Machine-learning estimates, not calculations

Pnma HfSi(001) on Pnnm Zr₂Se(110) was studied in ML-r²SCAN+rVV10, where its work of separation equals 3.32 J/m².
F4̄3m LuNiSb(110) on R3̄m RbSmO₂(101̄4) was studied in ML-r²SCAN+rVV10, where its work of separation equals 1.04 J/m².
Within ML-r²SCAN+rVV10, P6₃mc ZnS(0001)A on R3̄m NaYS₂(0001) is found to have a work of separation of 0.27 J/m².
Fm3̄m Ac(110) on I4/mcm CuAl₂(110) was studied in ML-r²SCAN+rVV10, where its work of separation equals 2.22 J/m².